Estimates, from a fitted model

For each compound: ML-estimated bandgap [eV]; ML-estimated Debye θ [K]; ML-estimated ε_0; ML-estimated energy of formation [eV/atom]; ML-estimated volume per atom [Å^3]
LiBeSb₀.₉P₀.₁ = 1.19 388 16.0 -0.35 16.71
Dy₂O₂.₄V₀.₆ = 0.11 383 16.9 -3.04 14.03
Bi₀.₃₆Sb₁.₆₄Te₃ = 0.18 166 182 -0.13 32.2
LaMg3P3 = 1.12 398 19.3 -1.06 22.6
GaNb0.92Ta0.08O4 = 4.21 514 15.6 -2.64 12.09
KNa₀.₈Li₀.₂Te = 2.63 191 9.0 -1.17 33.2
CdSbO₂Cl = 3.24 225 14.7 -1.40 18.01
Ga₀.₂₅In₀.₇₅As₀.₇₆Sb₀.₂₄ = 0.38 247 15.4 -0.26 27.9